Surrogate-model predictions

formula & system & method & remark & result \\
\hline
sapphire (Al2O3) & nearest-neighbor pair of an O_i interstitial and cadmium substituting for aluminum & estimated HSE06 & - & binding energy (positive if they attract) (between neutral defects) 1.15 eV \\
monoclinic HfO2 & Li_i defect immediately neighbouring O at an interstitial site & ML-estimated HSE06 & shallow levels aren't counted & ε(+1/-1) − E_V 2.12 eV \\